ML estimates for known or invented materials.

Compound & Symmetry & Method & ε$_{2}$ at 1 eV excluding the intraband (Drude) term \\
\hline
Y$_{2}$Ga$_{5}$Pt$_{5}$ intermetallic & #5 & ML-r2SCAN meta-GGA & 36.5 \\
Co$_{3}$Ni$_{2}$Pd$_{4}$Rh$_{3}$ intermetallic & #19 & ML-r2SCAN meta-GGA & 53.3 \\
Hf$_{2}$TiAg intermetallic & #123 & ML-r2SCAN meta-GGA & 42.4 \\
La$_{2}$Ru$_{4}$SnSb$_{3}$ (lanthanum ruthenium tin antimonide) & #115 & ML-r2SCAN meta-GGA & 24.4 \\
GaRh5S & P4/mmm & ML-r2SCAN meta-GGA & 49.2 \\
Cr$_{2}$MnGeC & #63 & ML-r2SCAN meta-GGA & 31.6 \\
ZrAu$_{2}$Rh$_{3}$ intermetallic & #191 & ML-r2SCAN meta-GGA & 51.9 \\
Mg5In2Si & Pbam & ML-r2SCAN meta-GGA & 52.9 \\
NiPd6Ga2 & Fmmm & ML-r2SCAN meta-GGA & 38.4 \\
NbZrNiZn intermetallic & #216 & ML-r2SCAN meta-GGA & 43.6 \\
Gd2V2Ge3 & C2/m & ML-r2SCAN meta-GGA & 22.1 \\
BaZnMgAs (barium zinc magnesium arsenide) & #139 & ML-r2SCAN+rVV10 & 9.5 \\